Estimates, from a fitted model

For each compound: ML-estimated thermal conductivity λ [W/(m K)]; ML-estimated bulk modulus [gigapascals]
NaTl<sub>2</sub>I<sub>3</sub> [R-3] 0.29 15.5
Ca<sub>3</sub>Se<sub>2</sub>O 4.7 63
PdNiGe 24 164
KAgTe 1.0 25.7
Zr<sub>3</sub>Cd<sub>4</sub>Se<sub>10</sub> 1.0 46.8
TlPS<sub>2</sub> 1.1 18.5
Rb<sub>9</sub>Se<sub>5</sub>Tl 0.71 16.2
Sc0.9Re0.1 5.5 64
Ba<sub>2</sub>P<sub>0.4</sub>Nb<sub>1.6</sub>O<sub>7</sub> 1.1 99
As<sub>8</sub>Pb<sub>3</sub>S<sub>15</sub> 0.9 25.9
CeMn0.088Sc0.792Sb 1.6 63
Zr<sub>49</sub>Ce<sub>25</sub>B<sub>33</sub> [P-6m2] 10 90
Zr<sub>1.12</sub>Ir<sub>0.98</sub>Sb<sub>0.873</sub>Bi<sub>0.027</sub> 7.8 159
Ce<sub>2</sub>SN<sub>2</sub> 5.7 119
GdFeO3-type TbGaO<sub>3</sub> 5.7 189
AgH<sub>2</sub>NO<sub>3</sub> 0.8 21.0